ZnAu2F12 (P-4m2) by ML-r2SCAN+rVV10 -> cell volume per atom 13.5 A^3/atom
NbNi2AsO7 (C2/m) by ML-r2SCAN+U -> magnon bandwidth 12.7 meV